A neutral V_{Y} center in Y-Al-Zn compound YAlZn (P6̄2m, hexagonal) (Y-rich growth conditions) was studied in ML-r²SCAN, where its defect formation energy equals 3.46 eV.